compound & symmetry & functional & shear elastic modulus [GPa] \\
\hline
La4Rh3Pd & Pmm2 & ML-r²SCAN & 18.0 \\
La$_{3}$BiO$_{6}$ & P2$_{1}$ & ML-r²SCAN & 30.6 \\